# Values estimated by a neural network for known or invented materials (not simulated directly)

Calculations on non-crystalline Ta-As-Sb-Te (27 at.% As, 24 at.% Sb and 20 at.% Te, balance Ta) with ML-r2SCAN with HSE06's shift (remark: a learned potential made the glass; this method failed a lab check) yield an estimated E$_{Tauc}$ of 1.4 eV.